Approximate values from a learned model for materials that may not exist:

Within an ML model of a dielectric-dependent hybrid+SOC, the junction between β-Ga2O3 and β-AlGaO3 (substrate: β-Al0.75In0.25GaO3(001)) (remark: this method failed a lab check) is found to have an electron barrier from the first layer into the second of 0.91 eV.
Within ML-r²SCAN, rhombohedral Mg2Al3AgAs2Se4 in R3 is found to have an electronic permittivity of 5.99.